None of the values below was calculated or measured; each is a machine-learned estimate of what the named method would yield. Some random noise has been added.

Within ML-estimated HSE06, the trap binding energy (last interstitial only, all species neutral, positive if trapped) for a single Cr interstitial added to the Zn4V cluster in germanium comes to 2.07 eV.
We report the ML-estimated r2SCAN+rVV10 relaxed separation work (lower of the values for leaving the impurity on the film or on the substrate) for Pb(001) in contact with WSi2(110) (molybdenum disilicide structure) across an interface containing B at a coverage of 0.33 ML (remark: this method has passed no lab check, and failed one on pairs that react) as 1.46 J/m².
We consider cubic BN with a single C atom replacing N sitting right next to a single Sr atom replacing B (remark: all defects neutral), for which the ML-estimated HSE06 defect-pair binding energy is 0.9 eV.
The ML-estimated HSE06 functional places the binding energy (energy released when two neutral defects form a neutral pair) for the Co interstitial with Ta on the Si sublattice as its nearest neighbour in 3C-SiC at about 1.17 eV.
We report the ML-estimated r2SCAN+rVV10 work of separation for the Ru(0001)/Nb2O5(111) (B-type pentoxide structure) boundary decorated with 2.0 atoms/nm² of B (remark: this method failed a lab check: a work of adhesion's change between two substrates) as about 1.7 J/m².
ML-estimated HSE06 puts the cumulative binding energy for the dopant-decorated vacancy As2V in germanium (remark: all defects neutral) at 3.23 eV.
The ML-estimated r2SCAN work of separation after relaxation for TiN(001) on TaN(10-11) (ε-TaN structure) with O at a coverage of 0.28 ML between them (remark: not checked against measurements) is 0.1 J/m2.
With ML-estimated HSE06, the pair binding energy for a single Nb interstitial directly beside interstitial Nb in wurtzite BeO (remark: all defects neutral) is 2.4 eV.
System: Li at an interstitial site paired with an interstitial Hf atom at nearest-neighbour distance in HfZrO4 (Pc) (remark: all defects neutral); functional: ML-estimated HSE06; pairwise binding energy: -0.17 eV.
ML-estimated r2SCAN+rVV10 puts the relaxed film-substrate work of separation for the Sn(100)/β-YF3-type YF3(010) interface with 0.92 ML of H (remark: this method failed a lab check: a work of adhesion's change between two substrates) at about 0.3 J/m².
Next is an interface holding C at 13.9 atoms per nm² between Au(001) and TaC(001) (rock salt structure) (remark: this method has passed no lab check, and failed one on pairs that react), where ML-estimated r2SCAN+rVV10 puts the film-substrate work of separation (including relaxation, with the impurity remaining on the surface where it is more stable) at 1.6 J/m².
If ML-estimated r2SCAN is used for a layer of TiAl(101) on a substrate of Pd-ended delafossite-type PdCoO2(0001) with O at a dose of 8.8e14 cm^-2 sandwiched between them (remark: not checked against measurements), the resulting work of separation is 3.23 J/m².
For InGaAs2 (P-4m2) containing a single Nb atom replacing In and a vacant Ga site as nearest neighbours (remark: all defects neutral), the pairwise binding energy expected from ML-estimated HSE06 is about 1.2 eV.
ML-estimated r2SCAN predicts the segregation energy (dopant energy at the best interface site minus that inside the semiconductor) for a single N atom replacing Si in the interfacial region of Pt2Ge/Si(001) (remark: an idealized interface) to be about -2.0 eV.
Evaluating the impurity-modified work of separation for Ag(111) bonded to Ti-ended Ti2AlC(0001) (211 MAX structure) with O at a dose of 9.3e14 cm^-2 in between (remark: not checked against measurements) with ML-estimated r2SCAN gives 0.60 J/m².
